Estimated by a model fitted to DFT

1. LaRu₂(110)/ZrRh₃(110): surrogate r2SCAN+rVV10 work of separation 4.57 J/m2
2. I4/mmm NbPd3(001) on Cmc21 K2Se3(010): surrogate r2SCAN+rVV10 (remark: this method failed a lab check: work of separation) work of separation 2.79 J/m2
3. LaOS(201)/AlSb(110): surrogate r2SCAN+rVV10 work of separation 1 J/m2
4. cubic ZrO₂(111)/LaP(100): surrogate r2SCAN+rVV10 work of separation 0.78 J/m2
5. ZrH₂(101)/Pb(111): surrogate r2SCAN+rVV10 work of separation 1.41 J/m2
6. FeRh(100)/SrSi₆N₈(100): surrogate r2SCAN+rVV10 (remark: this method failed a lab check: work of separation) work of separation 2.92 J/m2
7. P6/mmm NdGa2(10-12) on P63/mmc SrAgP(10-10): surrogate r2SCAN+rVV10 (remark: this method failed a lab check: work of separation) work of separation 1.74 J/m2
8. YH₂(111)/Yb(111): surrogate r2SCAN+rVV10 work of separation 1.62 J/m2
9. Mo₂C(101)/V(100): surrogate r2SCAN+rVV10 work of separation 5.94 J/m2
10. TlCl(110)/La₂Hf₂O₇(110): surrogate r2SCAN+rVV10 work of separation 0.64 J/m2
11. W₅Si₃(100)/VTc(100): surrogate r2SCAN+rVV10 work of separation 3.97 J/m2
12. LiTl(110)/W₂C(111): surrogate r2SCAN+rVV10 work of separation 2.44 J/m2